Machine-learning estimates, not calculations

We ran estimated HSE06 on a single Br atom replacing O as a nearest neighbour of the H interstitial in hexagonal La2O3 and found that its stabilization energy of the pair in Br_O(+1) + H_i(+1) → Br_O–H_i(+2) is 0.14 eV.

When a complex of Pt substituting for Si and an extra, interstitial N atom in silicon is calculated with ML-estimated HSE06 (remark: shallow levels aren't counted), the +1/0 ionization level above the VBM is 0.34 eV.

When the Ti vacancy with substitutional I on the O site as its nearest neighbour in anatase TiO2 is calculated with surrogate HSE06 (remark: shallow levels aren't counted), the ε(-1/-3) − E_V is 2.11 eV.

When the Al_Zr-N_i complex in Hf0.5Zr0.5O2 in hafnia's polar orthorhombic form, with Hf and Zr in alternate (001) planes is calculated with estimated HSE06 (remark: shallow levels aren't counted), the +1/0 thermodynamic level below the CBM is 3.01 eV.

We ran surrogate r2SCAN on the interstitial Mo atom [+3] in bixbyite In2O3 and found that its diffusion barrier is 1.76 eV.

We ran ML-HSE06 on a Ge vacancy next to a N atom at an interstitial site in Ge-I and found that its neutral complex dissociation energy is 2.3 eV.

We ran estimated HSE06 on substitutional Cu on the Mo site immediately neighbouring interstitial Mn in 2H-MoS2 and found that its energy lowering upon pairing, Cu_Mo(-2) + Mn_i(+1) → Cu_Mo–Mn_i(-1) is 2.58 eV.

We ran estimated HSE06 on the H_i defect next to substitutional K on the La site in rhombohedral LaAlO3 and found that its neutral binding energy is 5.39 eV.

We ran ML-predicted HSE06 on Ga replacing a N atom next to a F atom at an interstitial site in wurtzite GaN (remark: shallow levels aren't counted) and found that its transition level above valence band (0/-1) is 2.35 eV.

We ran ML-HSE06 on the Li_Al-Sn_Al pair in B3 AlAs and found that its binding energy for all-neutral constituents is 2.18 eV.

We ran estimated r2SCAN on the +1 state of the interstitial Mn atom in β-Si3N4 and found that its migration barrier is 0.2 eV.

We ran ML-estimated HSE06 on a nearest-neighbor pair of a lithium atom at an interstitial site and chlorine replacing an oxygen atom in monoclinic ZrO2 (remark: shallow levels aren't counted) and found that its energy of the +4/+2 transition above the valence band top is 0.42 eV.

We ran ML-predicted HSE06 on B on Cu's site next to P on O's site in cuprite Cu2O (remark: shallow levels aren't counted) and found that its E(+1/0) − E_VBM is 1.4 eV.

When the Al_Ca-Ge_Ca complex in fluorite CaF2 is calculated with ML-HSE06, the binding energy of the -3 complex is 0.96 eV.

When the Ge_W-Mn_i pair in bulk 2H-WS2 is calculated with surrogate HSE06, the fixed-charge binding energy (q = 0) is 2.26 eV.

We ran surrogate r2SCAN on the N interstitial [-2] in zinc-blende ZnTe and found that its rate-limiting migration barrier is 1.13 eV.